# Predictions of a model fitted to DFT for real and hypothetical materials

With ML-HSE06, we obtain for the (001) face of monoclinic KSi<sub>2</sub>As<sub>3</sub> [C2/c, No. 15] (from the bulk band edges) an ionization potential (IP) of 3.91 eV.
With ML-r²SCAN+U, we obtain for the (131) face of monoclinic Ba<sub>2</sub>Mn<sub>6</sub>O<sub>13</sub> [C2/m, No. 12] (from the bulk band edges) an ionization potential (IP) of 5.23 eV.